formula  theory  remark  result
InAs0.875Sb0.125/Cd0.375Mg0.625Se on GaAs(001)  ML-HSE06+SOC  this method failed a lab check  CBO (Cd0.375Mg0.625Se relative to InAs0.875Sb0.125) 0.68 eV
interface of In0.9375Ga0.0625As with CdSe0.6875Te0.3125, (001) orientation, at the in-plane lattice constant of MgS0.3125Te0.6875  ML-HSE06+SOC  this method failed a lab check  CBO (CdSe0.6875Te0.3125 relative to In0.9375Ga0.0625As) 0.49 eV
interface of Zn0.5Cd0.5Se with In0.875Ga0.125As0.6875P0.3125, (001) orientation, at the in-plane lattice constant of In0.6875Al0.3125P  ML-HSE06+SOC  this method failed a lab check  CBO (In0.875Ga0.125As0.6875P0.3125 relative to Zn0.5Cd0.5Se) -0.21 eV
interface of Al0.625Ga0.375Sb with In0.3125Al0.6875As0.75P0.25, (001) orientation, at the in-plane lattice constant of InAs  ML-HSE06+SOC  this method failed a lab check  CBO (In0.3125Al0.6875As0.75P0.25 relative to Al0.625Ga0.375Sb) -0.49 eV
interface of Si0.75Ge0.25 with Si0.40625Ge0.59375, (001) orientation, at the in-plane lattice constant of Ge  ML-HSE06+SOC  this method failed a lab check  CBO (Si0.40625Ge0.59375 relative to Si0.75Ge0.25) 0.33 eV
Zn0.375Cd0.625Se/GaAs0.5Sb0.5 on InP(001)  ML-HSE06+SOC  this method failed a lab check  CBO (GaAs0.5Sb0.5 relative to Zn0.375Cd0.625Se) 0.33 eV
interface of CdSe0.1875Te0.8125 with In0.6875Ga0.3125As0.125Sb0.875, (110) orientation, at the in-plane lattice constant of InSb  ML-HSE06+SOC  this method failed a lab check  CBO (In0.6875Ga0.3125As0.125Sb0.875 relative to CdSe0.1875Te0.8125) -0.55 eV
interface of Al0.875Ga0.125As0.5625P0.4375 with In0.0625Al0.625Ga0.3125As, (110) orientation, at the in-plane lattice constant of Ge  ML-HSE06+SOC  this method failed a lab check  CBO (In0.0625Al0.625Ga0.3125As relative to Al0.875Ga0.125As0.5625P0.4375) 0.22 eV
interface of ZnTe with MgS0.625Te0.375, (001) orientation, at the in-plane lattice constant of InAs  ML-HSE06+SOC  this method failed a lab check  CBO (MgS0.625Te0.375 relative to ZnTe) -0.09 eV
Zn0.5625Cd0.4375Se/In0.375Al0.625As0.75P0.25 on CdS(001)  ML-HSE06+SOC  this method failed a lab check  CBO (In0.375Al0.625As0.75P0.25 relative to Zn0.5625Cd0.4375Se) 0.62 eV
interface of Zn0.1875Cd0.8125Se with GaSb, (001) orientation, at the in-plane lattice constant of ZnTe  ML-HSE06+SOC  this method failed a lab check  CBO (GaSb relative to Zn0.1875Cd0.8125Se) 0.63 eV
interface of MgSe0.4375Te0.5625 with AlAs0.125Sb0.875, (001) orientation, at the in-plane lattice constant of In0.82Al0.18As  ML-HSE06+SOC  this method failed a lab check  CBO (AlAs0.125Sb0.875 relative to MgSe0.4375Te0.5625) 0.00 eV
In0.4375Ga0.5625As/Zn0.3125Cd0.375Mg0.3125S0.6875Se0.3125 on GaAs0.625Sb0.375(110)  ML-HSE06+SOC  this method failed a lab check  CBO (Zn0.3125Cd0.375Mg0.3125S0.6875Se0.3125 relative to In0.4375Ga0.5625As) 0.32 eV
interface of Al0.8125Ga0.1875P with Al0.3125Ga0.6875As0.875Sb0.125, (001) orientation, at the in-plane lattice constant of InP  ML-HSE06+SOC  this method failed a lab check  CBO (Al0.3125Ga0.6875As0.875Sb0.125 relative to Al0.8125Ga0.1875P) 0.22 eV
interface of In0.1875Ga0.8125Sb with Al0.625Ga0.375As0.3125Sb0.6875, (001) orientation, at the in-plane lattice constant of InP  ML-HSE06+SOC  this method failed a lab check  CBO (Al0.625Ga0.375As0.3125Sb0.6875 relative to In0.1875Ga0.8125Sb) 0.24 eV
interface of AlAs with Al0.3125Ga0.6875As, (001) orientation, at the in-plane lattice constant of AlAs0.75P0.25  ML-HSE06+SOC  this method failed a lab check  CBO (Al0.3125Ga0.6875As relative to AlAs) 0.24 eV
In0.375Ga0.625As/InAs0.1875P0.8125 on AlAs0.75Sb0.25(001)  ML-HSE06+SOC  this method failed a lab check  CBO (InAs0.1875P0.8125 relative to In0.375Ga0.625As) 0.16 eV
interface of GaAs0.1875Sb0.8125 with AlAs, (110) orientation, at the in-plane lattice constant of Ge  ML-HSE06+SOC  this method failed a lab check  CBO (AlAs relative to GaAs0.1875Sb0.8125) 0.08 eV
interface of Si0.5625Ge0.4375 with Si0.53125Ge0.46875, (001) orientation, at the in-plane lattice constant of Si0.5625Ge0.4375  ML-HSE06+SOC  this method failed a lab check  CBO (Si0.53125Ge0.46875 relative to Si0.5625Ge0.4375) 0.03 eV
interface of Si0.40625Ge0.59375 with Si0.09375Ge0.90625, (110) orientation, at the in-plane lattice constant of Si  ML-HSE06+SOC  this method failed a lab check  CBO (Si0.09375Ge0.90625 relative to Si0.40625Ge0.59375) 0.02 eV
interface of AlP with In0.25Al0.75As0.75P0.25, (001) orientation, at the in-plane lattice constant of InAs0.375P0.625  ML-HSE06+SOC  this method failed a lab check  CBO (In0.25Al0.75As0.75P0.25 relative to AlP) 0.42 eV
interface of In0.125Al0.875As0.5625P0.4375 with Cd0.3125Mg0.6875S, (001) orientation, at the in-plane lattice constant of Al0.8125Ga0.1875As  ML-HSE06+SOC  this method failed a lab check  CBO (Cd0.3125Mg0.6875S relative to In0.125Al0.875As0.5625P0.4375) -0.10 eV
interface of InAs0.125P0.875 with Zn0.4375Cd0.5625S0.6875Te0.3125, (001) orientation, at the in-plane lattice constant of InP  ML-HSE06+SOC  this method failed a lab check  CBO (Zn0.4375Cd0.5625S0.6875Te0.3125 relative to InAs0.125P0.875) 0.13 eV
interface of In0.125Ga0.875As with AlAs, (110) orientation, at the in-plane lattice constant of AlP  ML-HSE06+SOC  this method failed a lab check  CBO (AlAs relative to In0.125Ga0.875As) -0.25 eV